Estimates, from a fitted model

Columns: ML-estimated band gap [eV]; ML-estimated Debye temperature [K]
Cs2AgBi0.23Sb0.77Br6 | 2.14 139
Rb2MgTi2Sb4S14 | 1.53 229
RbBiSO | 1.81 170
TbScV2S8 (terbium scandium vanadium sulfide) | 1.32 284
Pb0.68Sn0.32Se (lead tin selenide) | 0.08 179
BaLi2SnTe4 | 1.14 164
MnNd2CoO6 (manganese neodymium cobalt oxide) (P21/c, No. 14) | 1.24 415
Li0.8Ag0.2ScO2 (lithium silver scandium oxide) (R-3m, No. 166) | 4.71 569
Ni3TeS4.5O1.5 | 1.09 308
BaTa2As2O11 | 3.85 355
AlZn2CuTe4 (aluminum zinc copper telluride) | 2.05 227
Sr2Os2O7 (strontium osmium oxide) | 0.22 402
In0.96Lu0.04CrO3 (indium lutetium chromium oxide) | 2.60 523
Pr2CoSbO6 | 2.08 411
Zn6Se5F2 | 2.51 256
BaSb (barium antimonide) | 0.49 177